A fitted model's guesses for materials that may not exist (not simulated directly).

1. bismuth(0001) deposited on Al2SiO5(001): ML-r²SCAN+rVV10 (remark: this method failed a lab check) separation work 0.37 J/m²
2. MgPdPtGa (F-43m), palladium–platinum anti-site defect pair, charge: 0: ML-r²SCAN formation energy of a close antisite pair 0.11 eV
3. NiPd2Pt2 (R-3m): ML-r²SCAN bulk modulus 213 GPa
4. Bi2S3O12 (P21): ML-HSE06 predicted VBM–CBM gap 5.77 eV
5. thallium(0001) deposited on niobium pentoxide (110): ML-r²SCAN+rVV10 (remark: this method failed a lab check) separation work 0.59 J/m²
6. SrMgSi (Pnma), (102) surface, from the bulk band edges: ML-r²SCAN ionization potential (IP) 2.71 eV
7. CaMg9Pd3 (C2/m): ML-r²SCAN ΔHf -0.37 eV per atom
8. DyY4Ag (F-43m): ML-r²SCAN resistivity ρ at 300 K 212 uOhm cm